According to an ML model of a dielectric-dependent hybrid with spin–orbit coupling, β-Al0.75Ga1.25O3/β-Al0.5In0.25Ga1.25O3 on β-Al0.25Ga1.75O3(010) (remark: this method failed a lab check) has a CBO (β-Al0.5In0.25Ga1.25O3 relative to β-Al0.75Ga1.25O3) of -0.58 eV.
According to an ML model of a dielectric-dependent hybrid with spin–orbit coupling, the interface of SrZrO3 with Pb0.5Ba0.5TiO3 on a (001) KTaO3 substrate (remark: this method failed a lab check) has a CBO (Ba0.5Pb0.5TiO3 relative to SrZrO3) of -1.95 eV.
At the ML model of a dielectric-dependent hybrid with spin–orbit coupling level, the interface of β-Ga1.75Al0.25O3 with β-Al0.25In0.5Ga1.25O3 on a (−201) β-Al0.75In0.5Ga0.75O3 substrate (remark: this method failed a lab check) shows a CBO (β-Al0.25In0.5Ga1.25O3 relative to β-Al0.25Ga1.75O3) of -0.06 eV.
According to an ML model of a dielectric-dependent hybrid with spin–orbit coupling, β-Al1.25Ga0.75O3/β-Al0.75Ga1.25O3 on β-Al1.5In0.25Ga0.25O3(001) (remark: this method failed a lab check) has a CBO (β-Al0.75Ga1.25O3 relative to β-Al1.25Ga0.75O3) of -0.50 eV.